Properties predicted by machine learning for known or invented materials

ML-r2SCAN with HSE06 band edges run on Ba3NiZn2Te2O12 (R3m), N on O's site, in the growth that favours it most (remark: further charges may be stable) finished: formation energy with the Fermi level at midgap = 4.1 eV
ML-r2SCAN+U and HSE06 run on monoclinic MnV₂O₆ (manganese metavanadate) (C2/c) finished: static dielectric constant κ = 9
ML-r²SCAN run on tetragonal Co₄Ge₃O₁₂ (I4̄2d) finished: K_0 = 222 GPa
ML-HSE06 run on GeVSe3 (P-1) finished: predicted bandgap energy = 1.5 eV
ML-r2SCAN+rVV10 run on As(0001)/MoSSe monolayer (Se side down) junction finished: work of separation without relaxation = 0.3 J/m^2
ML-HSE06 + SOC run on In₀.₆₈₇₅Al₀.₃₁₂₅As₀.₇₅Sb₀.₂₅/InAs₁₋ₓSbₓ (x = 0.0625) on In₀.₂₅Al₀.₇₅Sb(001) (remark: this method failed a lab check) finished: VBO (In₀.₆₈₇₅Al₀.₃₁₂₅As₀.₇₅Sb₀.₂₅ relative to InAs₀.₉₃₇₅Sb₀.₀₆₂₅) = 0.0 eV
ML-HSE06 run on tetragonal Y₂Ag₂O₂SSe (P4mm), vacancy on the silver sublattice (remark: further charges may be stable) finished: trap level E_t − E_v (0/-1) = 0.0 eV
ML-HSE06 + SOC run on HgₓZn₁₋ₓS (x = 0.375)/Ge on Si(001) (remark: this method failed a lab check) finished: CBO (Ge relative to Hg₀.₃₇₅Zn₀.₆₂₅S) = 0.5 eV
ML-r2SCAN+U run on trigonal Mg₁₄FeNi₂O₁₈ (P321) finished: average electron effective mass = 7 m0
ML-r2SCAN+rVV10 run on melt-quenched amorphous Ta–Te–Nb–O (24.45 at.% Ta, 3.78 at.% Te, 0.87 at.% Nb and 70.89 at.% O) (remark: a learned potential made the glass) finished: Young's modulus E = 85 GPa
ML-r2SCAN+rVV10 with HSE06 band edges run on Cu₂SiSe₃(010) with a SiO₂(101) (P4₁2₁2) overlayer finished: VBO (SiO₂ relative to Cu₂SiSe₃) = -3.9 eV
ML-HSE06 run on monoclinic C₆H₁₅ClN₂O (P2₁) finished: predicted bandgap energy = 6.7 eV